Surrogate-model predictions for real and hypothetical materials:

Q: What does ML-r²SCAN+rVV10 give for TmAu (110) [Pm-3m] deposited on MgMoO4 (110) [C2/m] (remark: this method failed a lab check)?
A: The separation work is 1.61 J/m2.

Task: estimate the ML-r²SCAN+rVV10 result for Im-3m Mo(110) on Pm-3m MgAg(110) (remark: this method failed a lab check).
Answer: separation work 2.99 J/m2

Q: What does ML-r²SCAN+rVV10 give for Cu (100) [Fm-3m] deposited on PbS (110) [Fm-3m] (remark: this method failed a lab check)?
A: The separation work is 1.35 J/m2.

Q: What does ML-r²SCAN+rVV10 give for Fd-3m PrMg2(111) on P63/mmc Os(0001), fit 4 (remark: this method failed a lab check)?
A: The separation work is 3.47 J/m2.

Q: What does ML-r²SCAN+rVV10 give for Zr3Te (110) [I-4] deposited on Mo2C (111) [Pbcn] (remark: this method failed a lab check)?
A: The separation work is 4.84 J/m2.

Task: estimate the ML-r²SCAN+rVV10 result for Fm-3m AgCl(100) on Fm-3m LiF(100) (remark: this method failed a lab check).
Answer: separation work 0.34 J/m2

Q: What does ML-r²SCAN+rVV10 give for RbAlF4 (100) [P4/mbm] deposited on GaN (10-10) [P63mc] (remark: this method failed a lab check)?
A: The separation work is 0.75 J/m2.

Q: What does ML-r²SCAN+rVV10 give for GaP (111)B [F-43m] deposited on MoO2 (100) [P42/mnm] (remark: this method failed a lab check)?
A: The separation work is 0.95 J/m2.